Machine-learning estimates, not calculations

Calculations on Fm-3m PmPo(100) on P4/mmm FePt(001) with estimated r2SCAN+rVV10 yield an interface separation energy of 2.5 J/m².

With estimated r2SCAN+rVV10, we obtain for a FeAl3Si2(001)/NiB(010) stack an interface separation energy of 3.3 J/m².

Calculations on Fm-3m Rb2SnCl6(110) on P-4m2 AlInP2(100) [zincblende (110)] with estimated r2SCAN+rVV10 yield an interface separation energy of 0.4 J/m².

With estimated r2SCAN+rVV10, we obtain for P4/mbm Hf3Ge2(110) on F-43m NbFeSb(110) (remark: this method failed a lab check: work of separation) an interface separation energy of 3.5 J/m².

Calculations on a Cu(110)/tetragonal YSi2(001) stack with estimated r2SCAN+rVV10 yield an interface separation energy of 2.9 J/m².

With estimated r2SCAN+rVV10, we obtain for a TiAl3(001)/Ba3SiO5(110) stack (remark: this method failed a lab check: work of separation) an interface separation energy of 1.7 J/m².

Calculations on a hexagonal La(0001)/Si(110) stack with estimated r2SCAN+rVV10 (remark: this method failed a lab check: work of separation) yield an interface separation energy of 2.9 J/m².

Calculations on Fm-3m Pb(110) on Fddd InOF(101) with estimated r2SCAN+rVV10 (remark: this method failed a lab check: work of separation) yield an interface separation energy of 0.7 J/m².

Calculations on a TaNi2(110)/SbI3(0001) stack with estimated r2SCAN+rVV10 (remark: this method failed a lab check: work of separation) yield an interface separation energy of 1 J/m².

With estimated r2SCAN+rVV10, we obtain for a CuSe2(010)/BaSnF6(10-10) stack (remark: this method failed a lab check: work of separation) an interface separation energy of 0.2 J/m².

With estimated r2SCAN+rVV10, we obtain for a PrHg(100)/BaAu2P4(001) stack (remark: this method failed a lab check: work of separation) an interface separation energy of 2.5 J/m².

Calculations on a Cu(100)/YCu5(0001) stack with estimated r2SCAN+rVV10 yield an interface separation energy of 3.4 J/m².

With estimated r2SCAN+rVV10, we obtain for a Li3P(10-10)/PbS(111) stack an interface separation energy of 0.9 J/m².

With estimated r2SCAN+rVV10, we obtain for Pm-3m ScPt(110) on Fm-3m PbSe(100) (remark: this method failed a lab check: work of separation) an interface separation energy of 1.4 J/m².

Calculations on a Pt2B(0001)/Sc2C(0001) stack with estimated r2SCAN+rVV10 yield an interface separation energy of 4.4 J/m².

Calculations on a SrGa4(112)/YSb(100) stack with estimated r2SCAN+rVV10 yield an interface separation energy of 1.1 J/m².

With estimated r2SCAN+rVV10, we obtain for a ThN(100)/Na2HgO2(001) stack (remark: this method failed a lab check: work of separation) an interface separation energy of 2.8 J/m².

With estimated r2SCAN+rVV10, we obtain for a CoGa(110)/SrPd2(100) stack an interface separation energy of 2.6 J/m².

Calculations on a ScS(100)/cubic GaN(100) stack with estimated r2SCAN+rVV10 (remark: this method failed a lab check: work of separation) yield an interface separation energy of 3.2 J/m².

Calculations on a BaMoO3(100)/CdSnP2(100) stack with estimated r2SCAN+rVV10 (remark: this method failed a lab check: work of separation) yield an interface separation energy of 1.2 J/m².

Calculations on a SnO(001)/TiPtGe(100) stack with estimated r2SCAN+rVV10 yield an interface separation energy of 1.2 J/m².

With estimated r2SCAN+rVV10, we obtain for a HoTe(100)/TiRe(100) stack an interface separation energy of 2.9 J/m².

With estimated r2SCAN+rVV10, we obtain for a Sn(101)/AuSn(10-10) stack an interface separation energy of 1.1 J/m².

Calculations on a HfRu(110)/tetragonal HfO2(100) stack with estimated r2SCAN+rVV10 (remark: this method failed a lab check: work of separation) yield an interface separation energy of 2.1 J/m².